Neural-network predictions for known or invented materials (not calculations):

Calculations on monoclinic Ti₂VP₃O₁₄ in C2 with ML-r²SCAN+U and HSE06 yield an electronic contribution to the dielectric constant of 3.81.